HfZr3W2Mn6 in P4/nmm / ML-r2SCAN / shear elastic modulus 70 GPa
In3Te4 in R-3m / ML-PBEsol + SOC / room-temperature resistivity 55 uOhm cm
silver tantalate–La0.5Y0.5ScO3 heterointerface, pseudomorphic on SrZr0.75Ge0.25O3(001) / an ML model of a dielectric-dependent hybrid + SOC (remark: this method failed a lab check) / ΔEv (first layer relative to the second layer) 0.66 eV
monoclinic HfTi2Pd4Sn4 in Pm, No. 6 / ML-HSE06 / estimated Eg 0.00 eV
rhombohedral Ca3NiPtO6 in R-3c, No. 167 / ML-HSE06 / optical permittivity ε_opt 4.23
orthorhombic ScZnCrB2O7 in Cmme, No. 67 / ML-r²SCAN+U / electron effective mass m* 3.1 mₑ
orthorhombic Ti7B12 in Immm, No. 71 / ML-r2SCAN / estimated Eg 0.00 eV
Ir2Si contact to gallium nitride (10-10) / ML-r2SCAN / interface energy 1.36 J/m²